rhombohedral CaSc8InFe in R-3m, #166 by ML-r2SCAN meta-GGA → transverse sound speed 2.72 km/s
tetragonal Mn2Pd9Sb in P4/mmm, #123 by ML-r2SCAN meta-GGA → transverse sound speed 2.20 km/s
ZrNi2Pt3 in P6/mmm by ML-r2SCAN meta-GGA → transverse sound speed 2.60 km/s
tetragonal Zr2Pd2In in P42/mnm, #136 by ML-r2SCAN meta-GGA → transverse sound speed 2.42 km/s
rhombohedral Sb2Te2S in R-3m, #166 by ML-r2SCAN+rVV10 → transverse sound speed 1.87 km/s
monoclinic CdSb in P21/m, #11 by ML-r2SCAN meta-GGA → transverse sound speed 1.73 km/s
monoclinic Ba6NbAlVInO14 in P2, #3 by ML-r2SCAN meta-GGA → transverse sound speed 2.91 km/s
monoclinic Ca2SiO4 in P21/c, #14 by ML-r2SCAN meta-GGA → transverse sound speed 4.02 km/s
Y12ScC7 in R-3 by ML-r2SCAN meta-GGA → transverse sound speed 3.10 km/s
cubic Sc2PtSi in Fm-3m, #225 by ML-r2SCAN meta-GGA → transverse sound speed 2.20 km/s
triclinic C8H8Zn3Na2O16 in P-1, #2 by ML-r2SCAN+rVV10 → transverse sound speed 2.21 km/s
monoclinic Ca2PdMoO6 in C2/m, #12 by ML-r2SCAN meta-GGA → transverse sound speed 3.10 km/s
tetragonal Y2CuAl in P4/mmm, #123 by ML-r2SCAN meta-GGA → transverse sound speed 2.78 km/s
orthorhombic CaYCo2 in Pmc21, #26 by ML-r2SCAN meta-GGA → transverse sound speed 2.31 km/s
orthorhombic Mg3Zn2Pt in Cmmm, #65 by ML-r2SCAN meta-GGA → transverse sound speed 2.16 km/s
orthorhombic NbPtAg2 in Pmmn, #59 by ML-r2SCAN meta-GGA → transverse sound speed 2.10 km/s